Learned estimates of DFT results for possibly hypothetical materials (not first-principles results):

| Compound | Space group | System | Theory | Remark | Result |
|---|---|---|---|---|---|
| K3Ag3Bi2 | R-3m | (01-18)-oriented surface, from the bulk band edges | ML-DFT-HSE06 | - | electron affinity 2.05 eV |
| CaBiGaO5 | C2/c | - | ML-r²SCANh | - | predicted band gap with spin-orbit coupling 2.63 eV |
| ScCoPtAl | F-43m | - | ML-DFT-r2SCAN | - | interband ε2 (0.5 eV) 28.9 |
| TbCd2SeSCl3 | P21/c | - | ML-r²SCAN+rVV10 shifted to the HSE06 gap | - | refractive index at 589 nm (along c) 2.23 |
| Sr2CaLa9Pd24 | P4/nmm | - | ML-DFT-r2SCAN | - | absorption of a small sphere in water (700 to 1350 nm) 5.52 μm²/μm³ |
| Lu4GeO8 | P2/c | 300 K | ML-DFT-r2SCAN | - | frequency below which heat is carried (50%) 49.2 cm-1 |
| Y3Pt2Sn3 | Cmcm | - | ML-DFT-r2SCAN | - | interband ε2 (0.5 eV) 37.3 |
| Na3AgO2 | Pnma | - | ML-r²SCAN shifted to the HSE06 gap | - | birefringence at 589 nm 0.062 |
| LiSc3(H2PO3)6(HPO3)2 | P-1 | - | ML-DFT-r2SCAN | - | gap slope with pressure 42 meV/GPa |
| tetragonal BiOF(001)/half-Heusler TiNiSb(100) heterojunction | - | - | ML-r²SCAN+rVV10 with HSE06 band edges | - | conduction offset (film less substrate) -0.29 eV |
| Sr5Pt2Au2 | R-3m | - | ML-DFT-r2SCAN | - | width of hyperbolic range 0.000 eV |
| Ba2Pd6ZrP | R-3m | - | ML-DFT-r2SCAN | - | permittivity at 633 nm (ε2) 16.3 |
| SrGa2Si2 | I4/mmm | - | ML-DFT-r2SCAN | - | mean phonon frequency 174 cm-1 |
| Ce5Ag2Mo6S12 | C2/m | - | ML-DFT-r2SCAN | - | resistivity times mean free path along worst axis 234 ×10⁻¹⁶ Ω m² |
| Ga2Ni9Ge4P3Rh12 | Pc | - | ML-DFT-r2SCAN | - | plasmonic quality −ε1/ε2 at 633 nm 0.08 |
| Ti4CrSi3 | I4/mcm | - | ML-DFT-r2SCAN | - | reflectance (450 nm) 48.8 % |
| Sc2Ti9Nb12Al | I4/mmm | - | ML-DFT-r2SCAN | probably metallic, and in good metals electrons carry most of the heat | minimum lattice thermal conductivity 0.760 W/(m K) |
| manganocolumbite (manganese(II) niobate) | - | - | ML-r²SCAN+U | - | Young's modulus 170 GPa |
| SrY2Si2O8 | Cc | - | ML-r²SCAN shifted to the HSE06 gap | - | birefringence at long wavelengths 0.0195 |
| Zr2Pt3Ga5 | Pmmm | - | ML-DFT-r2SCAN | - | interband ε2 (0.75 eV) 38.3 |
| Ti2Rh3Sb2 | R-3m | - | ML-DFT-r2SCAN | - | lowest plasmon 16.6 eV |
| In4Bi3P | P-43m | - | ML-r²SCAN+rVV10 | - | interband ε2 (2 eV) 12.9 |
| MgHgPdO4 | Imma | 300 K | ML-DFT-r2SCAN | - | heat capacity weighted anharmonic linewidth percent of frequency 1.42 |
| B3 AlSb(100) on top of cubic CdTe(110) | - | - | ML-r²SCAN+rVV10 | - | shortest distance across 2.65 Å |